Approximate values from a learned model for real and hypothetical materials:

ML-r²SCAN+rVV10 run on Ce₂Rb₃Te₆Y (C2/m) finished: mean electron effective mass = 16.3 electron masses
ML-r²SCAN+rVV10 run on BaBi₃ (Pm3̄m), interchange of one Bi atom and one Ba atom, charge: 0 finished: energy to exchange two nearby atoms = 2.06 eV